Estimates, from a fitted model

Columns: ML-estimated fundamental band gap [electronvolts]; ML-estimated melting temperature [kelvins]; ML-estimated H_V [GPa]; ML-estimated Debye temperature [K]; ML-estimated heat of formation [eV/atom]
Cu2MgPbSe4 is 1.01 980 1.68 210 -0.55
MnAlBiO5 is 1.81 1500 7.5 432 -2.18
CuIrO6Pr2 is 0.45 1800 8.5 356 -2.33
Sn0.8Ge0.2S is 1.28 950 0.97 223 -0.49
ZnH2C2N4 is 4.57 590 2.44 294 -0.02
GeNiS is 0.47 1200 7.0 428 -0.46
BaO4Yb2 is 4.36 2400 7.4 351 -3.55
Br2CEu2O4 is 2.74 1200 4.13 256 -2.53
Ba4.8042Sr3.2028Ge2.043Bi7.949Se24 is 0.77 1200 1.33 185 -1.08
Cu6H12C6O24 is 3.56 720 3.48 397 -1.17
SrCaEu2O5 is 3.37 2200 7.1 375 -3.35
Sr2Zn0.9Na0.1Ge2O7 is 5.05 1700 5.5 390 -2.52
MoSe1.2O0.8 is 1.48 1500 5.1 284 -1.20
Br2Cl4HfRb2 is 4.41 1000 0.76 151 -2.17
CrRe0.03Sb0.97O3 is 1.80 1500 7.4 421 -1.91
Li0.5Sn0.7Ge0.3Pb1.75S4 is 1.72 990 1.24 199 -0.60
Li0.8Na0.2PH2O2 is 6.30 570 1.88 355 -1.52
Ga0.2Cd0.8O [Fm-3m] is 2.49 1600 5.5 364 -1.52
TlAl3Cl12 is 3.86 400 0.92 148 -1.58
La2S4Zn [I-4] is 2.74 1700 2.99 283 -2.04
GdNO2Ti is 2.15 2100 10.4 494 -2.92
ZnI1.84S0.16 is 3.63 750 0.94 133 -0.73
Ga0.95Hg0.03Sb0.97Te0.05 is 0.66 910 3.94 255 -0.21
ClO2TbZn is 4.45 1600 3.67 327 -2.79